# Estimates from a network trained on simulations for known or invented materials (not simulated directly)

[ML-r2SCAN+rVV10] MoO₃ bilayer (remark: this method failed a lab check): work of adhesion = 0.381 J/m^2
[ML-r2SCAN+rVV10] Cr(OH)₂ bilayer (remark: this method failed a lab check): work of adhesion = 0.701 J/m^2